ML-r2SCAN+rVV10 predicts that a neutral Sb vacancy in AlInSb2 (P63mc) (Sb-rich) has a defect formation energy of 2.91 eV.
ML-r2SCAN+rVV10 predicts that AlTlBiPb3I7Cl6 (P-1) has an energy of formation of -1.05 eV per atom.